| compound | symmetry | system | theory | remark | result |
|---|---|---|---|---|---|
| SrLaZnSbO6 | Pc | - | ML-r2SCANh | without LO-TO splitting | ω_max(Γ) 704 cm-1 |
| RbNaNb2O6 | P2_1 | - | ML-r²SCAN | - | K_0 85 GPa |
| Dy3Rh5O12 | Ia-3d | (110)-oriented surface | ML-r²SCAN | 4f levels left out | ionisation energy 4.60 eV |
| interface of KNb0.5Sb0.5O3 with NaTaO3 on SrHfO3(001) | - | - | an ML model of a dielectric-dependent hybrid with spin–orbit coupling | this method failed a lab check | band offset VBM(KNb0.5Sb0.5O3) − VBM(NaTaO3) -0.15 eV |
| ordered ZnTe0.5S0.5 | P2_1 | - | ML-r²SCAN | - | Tr(κ_L)/3 of the isotopically pure material at 300 K (BTE, r2SCAN functional) 9.7 W/m·K |
| Li2NaZn | Pnma | (201)-oriented surface | ML-r2SCAN+D4 | - | WF 2.82 eV |
| amorphous Ge24As22Se5S49 | - | - | ML-r2SCAN+D3 | a learned potential made the glass | per-atom formation energy -0.15 eV atom⁻¹ |
| AgCdInS3 | C222_1 | (110)-oriented surface, from the bulk band edges | ML-r2SCAN+rVV10 | - | ionisation energy 5.97 eV |